Estimates, from a fitted model

ML-estimated volume per atom [Å³]
Ag₂Zn₃Se₄O₁₂ 14.38
AgBi0.99Ba0.01TeO 21.4
CsTi₂BO₆ 12.83
europium oxide EuO₆ 14.48
TbO3 12.19
cesium zirconium oxide CsZrO₃ 16.74
RbInAsHO5 14.26
KSmH₂C₂SO₉ 12.23
CaAl1.2P2.8 20.4
IrC8S4F12 15.52
HgS₂O₂F₁₀ (C2/c, #15) 14.60
CeB₃C₁₅N₉F₁₅ 14.98
strontium silver sulfide SrAg₂S₂ 22.1
cobalt silver chloride CoAgCl₅ (C2/c, #15) 23.2
platinum oxide Pt₂₃O₆ 14.14
B4ErOs4 12.06
H₉PbC₅SeNO₂ 11.12
KAlSi₂Te₆O₅ 23.7
Nd2Se4O11 14.85
Rb₅CuSb₆Se₂₇ 30.3
praseodymium iron arsenide PrFeAs₃ 19.18
GdAu₂Sn intermetallic 21.2
calcium potassium rhenium oxide Ca₂KReO₆ 14.03
Br₂Cr₃O₁₇W 15.09